tetragonal SrNb4O6 (001)/tetragonal AuI (001) interface
functional: ML-r²SCAN+rVV10 with HSE06 band edges
remark: this method failed a lab check
n-type Schottky barrier: 0.71 eV

CeO2 (P42/mnm), Rh incorporated on the Ce sublattice, under the most favorable growth conditions for the defect
functional: ML-r²SCAN with HSE06 band edges
remark: further charges may be stable
defect formation energy E^f for a mid-gap Fermi level: 2.29 eV

amorphous Si0.56H0.44 (density 2.182 g/cm³)
functional: ML-r²SCAN+rVV10
remark: a learned potential made the glass
modulus of elasticity: 86 GPa

amorphous Si0.84B0.16OxNy (N/(N+O) = 0.2)
functional: ML-r²SCAN+rVV10
remark: a learned potential made the glass
modulus of elasticity: 84 GPa

C14H12MnN2O6 (P21/c)
functional: ML-HSE06 hybrid DFT
estimated band-gap energy: 3.05 eV

CaHg2Sb2 (P-3m1)
functional: ML-HSEsol
estimated band-gap energy: 0.00 eV

Tl (0001)/1L-Bi2Te3 junction
functional: ML-r²SCAN+rVV10
unrelaxed work of separation W_sep: 0.49 J/m2

MgPd5As (P4/mmm), (100) facet
functional: ML-r2SCAN meta-GGA
workfunction: 4.52 eV

MnFe2GaN4 (I-42m), (102) facet
functional: ML-r2SCAN meta-GGA
workfunction: 4.71 eV

ZrAl11 (I41/amd)
functional: ML-r2SCAN meta-GGA
ω_p: 4.84 eV

a-HfSiO4 covered by crystalline IrZrN2, with 4.5 O/nm² at the interface
functional: ML-r2SCAN meta-GGA
remark: a learned potential made the glass; this method failed a lab check
effective workfunction Φ_eff: 4.95 eV

B7AsP6 (R3), B and As on each other's sites, charge: 0
functional: ML-r²SCAN+rVV10
antisite pair formation energy (nearby sites): 2.02 eV

amorphous As79Sb12Se6Si3
functional: an ML model of a learned potential
density (d): 4.84 g cm⁻³

Mn3PdF8 (P2)
functional: ML-r²SCAN+U
m_h*: 6.1 mₑ

Cu6NbMoSe8 (P-42m)
functional: ML-r2SCAN meta-GGA
estimated band-gap energy: 0.00 eV

amorphous Si0.62Na0.16Y0.13Ge0.09O1.695
functional: ML-r²SCAN+rVV10
remark: a learned potential made the glass
mass per unit volume: 2.89 g cm⁻³

amorphous Ag23P16S44Te17
functional: ML-r²SCAN with HSE06's shift
remark: a learned potential made the glass; this method failed a lab check
estimated optical band gap (Tauc): 1.20 eV

amorphous In0.45Si0.37Y0.18O1.685
functional: an ML model of a learned potential
density (d): 4.12 g cm⁻³

YCuGeO5 (P-1)
functional: ML-r²SCAN+U
remark: without LO-TO splitting
highest optical phonon frequency at Γ: 795 cm-1

Y2Rh3IrGe4 (P-4m2)
functional: ML-r2SCAN meta-GGA
ω_p: 4.22 eV

Cs4MnAs2Se8 (P-1), (010) facet, from the bulk band edges
functional: ML-HSE06 hybrid DFT
VBM depth below vacuum: 4.45 eV

Al4GaP2AuN8 (C2/c)
functional: ML-r2SCAN meta-GGA
electronic dielectric permittivity ε_el (r2SCAN meta-GGA): 5.20

P63/mmc C(0001) on I-42d CuGaS2(110)
functional: ML-r²SCAN+rVV10
remark: this method failed a lab check
separation work: 0.26 J/m2

amorphous Ta0.47Al0.33Zr0.2O2.07
functional: ML-r²SCAN+rVV10
remark: a learned potential made the glass
ΔE_f: -3.20 eV per atom